Approximate values: calculated results with some random noise added.

The predicted complex binding energy for (Sn_{Hf}–Cu_{i})′ formed from Sn_{Hf}′′ + Cu_{i}• (energy cost of separating the pair) for a pair made of a Sn-on-Hf substitution and interstitial Cu in monoclinic hafnium(IV) oxide, using approximate hybrid DFT (HSE06), is 0.75 eV.
Approximate DFT (r2SCAN) complex binding energy for (C_{Al}–H_{i})′′′′ formed from C_{Al}′′′ + H_{i}′ (energy cost of separating the pair) for a pair made of a C-on-Al substitution and interstitial H in corundum (aluminum(III) oxide) (remark: C_Al–H_i(-4) can rearrange into a lower defect; some electrons of C_Al–H_i(-4) may be the host's own; C_Al–H_i(-4) may not be converged; the host may rearrange around C_Al(-3)): about 1.74 eV.
The approximate hybrid DFT (HSE06) value of the complex binding energy for (As_{N}–C_{Ga})••• formed from As_{N}• + C_{Ga}•• (energy cost of separating the pair) for a pair made of an As-on-N substitution and a C-on-Ga substitution in hexagonal gallium mononitride (remark: As_N–C_Ga can rearrange into a lower defect) is about 1.7 eV.
With the approximate hybrid DFT (HSE06) functional, the complex binding energy for (Ba_{Hf}–N_{O})•••• formed from Ba_{Hf}× + N_{O}•••• (energy cost of separating the pair) for Ba on Hf's site next to N on O's site in monoclinic HfO2 (P21/c) (remark: Ba_Hf–N_O(+4) may not be converged; the host may rearrange around Ba_Hf–N_O(+4); the host may rearrange around Ba_Hf(0)) works out to about 2.11 eV.
With the approximate DFT (r2SCAN) functional, the complex binding energy for (N_{O}–N_{O})′ formed from N_{O}′ + N_{O}× (energy cost of separating the pair) for a pair made of a N-on-O substitution and a N-on-O substitution in InGaZnO4 (indium gallium zinc oxide) (P2/m, an ordered alloy) works out to 0.16 eV.
Here the complex binding energy for (Ge_{Al}–Mg_{Al})× formed from Ge_{Al}• + Mg_{Al}′ (energy cost of separating the pair) for a pair made of a Ge-on-Al substitution and a Mg-on-Al substitution in w-aluminium nitride is given by approximate PBE0 as 0.4 eV.
According to approximate PBE0, the complex binding energy for (Ga_{Si}–Sn_{Si})• formed from Ga_{Si}• + Sn_{Si}× (energy cost of separating the pair) for a pair made of a Ga-on-Si substitution and a Sn-on-Si substitution in quartz (silicon(IV) oxide) (P3_221) (remark: the host may rearrange around Ga_Si–Sn_Si(+1)) equals 0.13 eV.
The entry for a pair made of a N-on-P substitution and P on the In site in zinc-blende indium monophosphide (F-43m) records the approximate hybrid DFT (HSE06) complex binding energy for n-type limit, E_F = E_c (energy cost of separating the pair) as 1.20 eV.
For a pair made of a substitutional N impurity and a substitutional N impurity in diamond-cubic germanium (Fd-3m), we find the approximate hybrid DFT (HSE06) complex binding energy for E_F = E_v + E_g/2 (energy cost of separating the pair) to be 2.47 eV.
The complex binding energy for (B_{Mg}–V_{Mg})′ formed from B_{Mg}• + V_{Mg}′′ (energy cost of separating the pair) that approximate hybrid DFT (HSE06) assigns to a pair made of a B-on-Mg substitution and a Mg monovacancy in MgO (magnesium monoxide) (Fm-3m) is about 1.7 eV.
Turning to a pair made of a C-on-N substitution and a B monovacancy in BN (boron nitride) (F-43m) (remark: C_N–v_B(-3) may not be converged; C_N–v_B can rearrange into a lower defect; v_B(-3) may not be converged), the approximate hybrid DFT (HSE06) complex binding energy for n-type limit, E_F = E_c (energy cost of separating the pair) amounts to about -3.45 eV.
In approximate hybrid DFT (HSE06), the complex binding energy for n-type limit, E_F = E_c (energy cost of separating the pair) associated with a pair made of As on the B site and As on the B site in cubic boron monoarsenide (F-43m) is 0.61 eV.
